{"compound": "Ag16In8B8Se31O", "space_group": "P1", "method": "ML-HSEsol", "estimated band gap [eV]": 1.41}
{"compound": "Na2Li2NbV2InS8", "space_group": "R3", "method": "ML-HSE06", "estimated band gap [eV]": 1.45}
{"compound": "Pb2I3Br", "space_group": "P3m1", "method": "ML-HSE06", "estimated band gap [eV]": 2.80}
{"compound": "Hf2ZrTiSi2N8", "space_group": "P4mm", "method": "ML-HSE06", "estimated band gap [eV]": 0.79}
{"compound": "Ni2HfO5", "space_group": "P42/mnm", "method": "ML-HSE06", "estimated band gap [eV]": 1.26}
{"compound": "CoSb2O6", "space_group": "P-31m", "method": "ML-GW (G0W0 from r²SCAN)", "estimated band gap [eV]": 2.63}
{"compound": "Li12Y2Mg3Be6N12", "space_group": "Pmc21", "method": "ML-HSE06", "estimated band gap [eV]": 3.13}
{"compound": "Ba3ZrMnO6", "space_group": "R-3c", "method": "ML-HSE06", "estimated band gap [eV]": 3.82}
{"compound": "Ba3AlP3", "space_group": "Pc", "method": "ML-HSE06", "estimated band gap [eV]": 1.56}
{"compound": "Ca9Sc2O12", "space_group": "C2/m", "method": "ML-HSE06", "estimated band gap [eV]": 5.36}
{"compound": "Ba2Zr3O8", "space_group": "Cmmm", "method": "ML-HSE06", "estimated band gap [eV]": 4.51}
{"compound": "KSrSb", "space_group": "Pnma", "method": "ML-G0W0 with spin-orbit coupling", "estimated band gap [eV]": 2.30}
{"compound": "GeSb2Se4", "space_group": "R-3m", "method": "ML-G0W0 with spin-orbit coupling", "estimated band gap [eV]": 0.39}
{"compound": "La2CoGeN", "space_group": "P21/m", "method": "ML-HSE06", "estimated band gap [eV]": 0.00}
{"compound": "NaSc3Se4", "space_group": "P63/mmc", "method": "ML-HSE06", "estimated band gap [eV]": 0.00}
{"compound": "Sr7Ta8BeO28", "space_group": "P-1", "method": "ML-HSE06", "estimated band gap [eV]": 4.67}